crystal, method, remark, valence band offset (CaZrO3 relative to Ba0.5Sr0.5HfO3) [eV]
CaZrO3/Ba0.5Sr0.5HfO3 on LaInO3(001), an ML model of a dielectric-dependent hybrid + SOC, this method failed a lab check, 0.04